Estimated by a model fitted to DFT

zinc-blende CdTe, interstitial N atoms with charge -1 by ML-estimated r2SCAN -> migration barrier 0.9 eV
fluorite CaF2, Mo interstitial carrying total charge +2 by ML-estimated HSE06 -> activation energy for migration 2.09 eV
SiGe, interstitially diffusing Co in the +1 charge state, ordered zinc-blende by ML-estimated HSE06 -> long-range migration barrier 0.71 eV
SiC (P63mc), nitrogen hopping via vacancies, 4H, on C's site, paired with a vacancy of C, charge +1 by ML-predicted r2SCAN -> migration barrier 4.26 eV
rhombohedral LaAlO3, diffusing Pd interstitials in charge state 0 by ML-predicted r2SCAN -> migration barrier 1.06 eV
AlN, Ta in interstitial configuration in the +3 charge state, wurtzite by ML-estimated r2SCAN -> activation energy for migration 1.81 eV
monoclinic HfO2, interstitial Bi atom [+1] by ML-predicted r2SCAN -> long-range migration barrier 2.15 eV
Al2O3, I on O moving with a neighbouring V_O carrying total charge +1, θ-phase by estimated r2SCAN -> migration barrier 4.28 eV